{"compound": "triclinic C2H6OSe", "space_group": "P-1, No. 2", "method": "ML-r²SCAN+U", "bulk modulus B0 [GPa]": 9.5}